{"formula": "La(SeO3)Cl", "sg": "Cm", "case": "at 300 K", "xc": "ML-DFT (r2SCAN)", "frequency ω at which the normalized cumulative κL reaches 50% [cm-1]": 39}
{"formula": "Hg₂NiNb₂O₈", "sg": "C2/c", "xc": "ML-r2SCAN+U", "phonon free energy at 298 K [meV per atom]": 27}
{"formula": "Si(IO4)F", "sg": "P-1", "case": "at 300 K", "xc": "ML-r2SCAN+U", "percentage of κ_lat carried by phonon coherences": 7}
{"formula": "SmMgGa", "sg": "P6₃/mmc", "xc": "ML-DFT (r2SCAN)", "interband ε2 at 5 eV": 7.4}
{"formula": "Zn4RuPd3", "sg": "I4/mmm", "xc": "ML-DFT (r2SCAN)", "reflectivity at the dip wavelength [%]": 49}
{"formula": "amorphous Al39Mo38Sn23 oxide", "xc": "ML-r2SCAN+rVV10", "remark": "a learned potential made the glass", "mean cationic coordination number ⟨CN⟩": 5.0}
{"formula": "SrAl₂ZnGa₄Au₆", "sg": "C2/m", "xc": "ML-DFT (r2SCAN)", "solar-weighted absorptance of an optically thick sample [%]": 29}
{"formula": "Sc2SnS5", "sg": "P-6m2", "xc": "ML-r2SCAN+rVV10", "crystallographic density Dx [g/cm³]": 3.4}
{"formula": "Al₃ZrTe₄", "sg": "P4̄3m", "xc": "ML-r2SCAN+rVV10", "energy of formation including the spin-orbit interaction [eV/atom]": -0.5}
{"formula": "NaPbNpO5", "sg": "P-1", "xc": "ML-DFT (r2SCAN)", "gap to the next-higher conduction band [eV]": 0.1}
{"formula": "Ba8MnAl3Sn12Au16", "sg": "P-4m2", "xc": "ML-DFT (r2SCAN)", "R at λ = 450 nm [%]": 49}
{"formula": "GaZr₅S₈", "sg": "P2₁/m", "xc": "ML-vdW-DF-cx", "D(EF) [per eV per atom]": 0.49}